Properties predicted by machine learning for possibly hypothetical materials (not simulated directly).

[ML-r2SCAN] scandium zirconium carbide (Sc5ZrC4) (space group #12), (100) face: work function φ = 3.3 eV
[ML-r2SCAN] Ac5SnSb3Te (03-1) surface (space group #1): surface energy = 0.6 J/m²
[an ML model of a dielectric-dependent hybrid + spin-orbit coupling] SrHfO3/PbHf0.75Ti0.25O3 heterojunction, pseudomorphic on CaHfO3(001) (remark: this method failed a lab check): ΔEv (SrHfO3 relative to PbHf0.75Ti0.25O3) = -1.3 eV
[ML-r2SCAN] rubidium platinum iodide (Rb2PtI6) (space group #164): εs = 9
[an ML model of a dielectric-dependent hybrid + spin-orbit coupling] AgNbO3/LaGaO3 on LaGaO3(001) (remark: this method failed a lab check): ΔEc (LaGaO3 relative to AgNbO3) = 2.7 eV
[ML-DD-RSH-CAM with spin-orbit coupling] HfTh2Hg3Te9 (space group P-1): predicted band gap = 1.1 eV
[ML-r2SCAN+rVV10] face-centered cubic Pt (110) on an orthorhombic ZrGe2 (021) substrate (remark: this method failed a lab check): W_sep = 4.2 J/m²
[ML-PBEsol] radium tantalum oxide (RaTa7O9) (space group #123): bulk resistivity at room temperature = 27 micro-ohm cm
[ML-r2SCAN+rVV10] SiMoSe4 (space group #187), Va_Si^{0} center, Si-rich limit: energy of formation = 3.1 eV
[ML-r2SCAN] In impurity in Cu at T = 600 K: ΔG_seg at grain boundaries = -0.6 eV
[ML-r2SCAN with HSE06 band edges] C5H6N6 (space group P2/c), H on C's site, in the growth that favours it most (remark: further charges may be stable): defect formation enthalpy with the Fermi energy at midgap = 1.4 eV
[ML-r2SCAN] CoPt3 (space group P63/mmc): plasma frequency ωp = 5.5 eV
[ML-r2SCAN+rVV10 with HSE06 band edges] tetragonal CuMnAs (001)/cubic CaSe (100) Schottky contact (remark: this method failed a lab check): ΦBn = 0.9 eV
[ML-r2SCAN] BaSb2O6 (11-22) surface (space group #162): surface energy = 0.9 J/m²
[ML-r2SCAN on a learned potential's paths] Ca-Ni-Ag compound Ca8Ni2Ag (space group #2), vacancy-mediated Ag self-diffusion, path: the easiest: diffusion barrier = 1.1 eV
[ML-r2SCAN] In4GeS4 (110) surface (space group #82): ionization energy = 5.8 eV